Neural-network predictions for known or invented materials (not simulated directly):

Calculations on Cu2Ti5O11 [C2/m] with ML-r2SCAN+U yield a hole effective mass along c of 7.3 mₑ.

Calculations on orthorhombic SnCl4 [Pnma] with ML-r²SCAN yield a hole effective mass along c of 9.7 mₑ.

With ML-r2SCAN+rVV10, we obtain for orthorhombic RbOBr [Pmmn] a hole effective mass along c of 11.0 mₑ.

With ML-r2SCAN+rVV10, we obtain for monoclinic C10H18CoS2O8 [P2_1/c] a hole effective mass along c of 8.3 mₑ.

With ML-r²SCAN, we obtain for tetragonal LiZn2GaS4 [I-42m] a hole effective mass along c of 0.89 mₑ.

With ML-r²SCAN, we obtain for orthorhombic NaTmScTlS4 [Pmc2_1] a hole effective mass along c of 0.54 mₑ.

Calculations on hexagonal Nd3NiLaS7 [P6_3] with ML-r²SCAN yield a hole effective mass along c of 2.90 mₑ.

Calculations on tetragonal SbAgF4 [I4/mcm] with ML-r²SCAN yield a hole effective mass along c of 5.5 mₑ.

Calculations on trigonal Cs3Ca2CdCl9 [P-3m1] with ML-r2SCAN+rVV10 yield a hole effective mass along c of 3.9 mₑ.

Calculations on orthorhombic Mg5IrSe3O16 [Pbcn] with ML-r²SCAN yield a hole effective mass along c of 10.1 mₑ.

Calculations on BaCaPdO3 [C2/m] with ML-r²SCAN yield a hole effective mass along c of 7.7 mₑ.

With ML-r²SCAN, we obtain for rhombohedral La2Y4ScInS12 [R3] a hole effective mass along c of 1.54 mₑ.

Calculations on Sm3AlTe6 [Cmc21] with ML-r²SCAN yield a hole effective mass along c of 0.71 mₑ.

Calculations on rhombohedral Ba2P2N6 [R-3] with ML-r2SCAN+rVV10 yield a hole effective mass along c of 1.63 mₑ.

With ML-r²SCAN, we obtain for triclinic Ge4Sb2Te7 [P-1] a hole effective mass along c of 0.38 mₑ.

With ML-r²SCAN, we obtain for rhombohedral Li2Zr(AsO4)2 [R-3] a hole effective mass along c of 7.2 mₑ.